Approximate values from a learned model for materials that may not exist

When InIr2Ta2Y5 (P4/mmm) is calculated with ML-r2SCAN, the estimated energy band gap is 0.00 eV.